Neural-network predictions for possibly hypothetical materials (not calculations):

an ML model of a dielectric-dependent hybrid + spin-orbit coupling run on interface of β-Al0.75In0.5Ga0.75O3 with β-In0.25Al0.75GaO3 on a (010) β-Al0.25Ga1.75O3 substrate (remark: this method failed a lab check) finished: barrier height for holes going from the first layer to the second layer = 0.04 eV
ML-RPBE run on orthorhombic Y5CoSb2 (Pbam, No. 55), (101) surface finished: surface energy per unit area = 0.81 J m-2